BaFeSbN6 [P312, trigonal] | ML-HSE | estimated direct band gap 1.60 eV
BaTcO3 [Pm-3m, cubic] | ML-r²SCAN+U | estimated direct band gap 1.76 eV
Na3Np2TaGe3N10 [P1, triclinic] | ML-r²SCAN | estimated direct band gap 0.78 eV
BaSr2GeO5 [I4/mcm, tetragonal] | ML-r²SCANh | estimated direct band gap 4.68 eV
LuAu3S6 [C2/m, monoclinic] | ML-r²SCAN | estimated direct band gap 1.07 eV
K2Dy4Ag4Se9 [C2/m] | ML-r²SCAN (remark: 4f levels left out) | estimated direct band gap 1.80 eV
MgBeCdHgSe4 [I-4] | ML-r²SCANh | estimated direct band gap 2.14 eV
Cs2ZrCl8 [C2/m, monoclinic] | ML-r²SCAN+rVV10 | estimated direct band gap 3.10 eV
GeSb [C2/m, monoclinic] | ML-HSE | estimated direct band gap 0.69 eV
ScCl3 [P63/mmc] | ML-HSE | estimated direct band gap 4.76 eV
FrK2TaSe4 [I-42m, tetragonal] | ML-HSEsol | estimated direct band gap 2.90 eV
PCl3 [Pnma, orthorhombic] | ML-HSE | estimated direct band gap 5.10 eV
SnNb2Ge(PO4)6 [R3, rhombohedral] | ML-r²SCANh | estimated direct band gap 4.49 eV
ZrScSbWO9 [Pnma, orthorhombic] | ML-r²SCAN+rVV10 | estimated direct band gap 2.64 eV
AgPrTeSe [P63mc] | ML-HSE (remark: 4f levels left out) | estimated direct band gap 2.24 eV
Gd2O2ClBr [P4mm, tetragonal] | ML-HSE | estimated direct band gap 5.77 eV
TlEr(LaO3)2 [R-3] | ML-HSE (remark: 4f levels left out) | estimated direct band gap 4.35 eV
AsMoO5F [Pm, monoclinic] | ML-r²SCAN+rVV10 | estimated direct band gap 2.88 eV
MgAl2SnN4 [I-42m, tetragonal] | ML-r²SCAN | estimated direct band gap 2.70 eV
CsBiSn2Cl8 [P-1] | ML-r²SCAN+rVV10 | estimated direct band gap 3.00 eV
Y2MnAlS6 [P2_1/c, monoclinic] | ML-HSE | estimated direct band gap 1.24 eV
Ca2MgP2 [Cmc2_1, orthorhombic] | ML-HSE | estimated direct band gap 2.27 eV
C18H16Te2 [P-1, triclinic] | ML-HSE | estimated direct band gap 3.05 eV
AgAlSi2O6 [C2] | ML-r²SCAN | estimated direct band gap 3.21 eV